Surrogate-model predictions

When a complex of Si at a site normally held by P and the Ca-on-Ga substitution at nearest-neighbour separation in zinc-blende GaP [F-43m] is calculated with surrogate HSE06, the energy lowering upon pairing, Ca_Ga(-1) + Si_P(-1) + h⁺ → Ca_Ga–Si_P(-1) is -0.09 eV.